| Crystal | Symmetry | Method | Bare plasma frequency ωpl [eV] |
|---|---|---|---|
| Ba2O | P4/nmm | ML-r²SCAN+rVV10 | 2.18 |
| Zn5Ga4 | P43212 | ML-r²SCAN | 7.07 |
| La2Yb5Zn5 | Pmmm | ML-r²SCAN | 2.51 |
| Rh6InGa5 | Cmmm | ML-r²SCAN | 4.83 |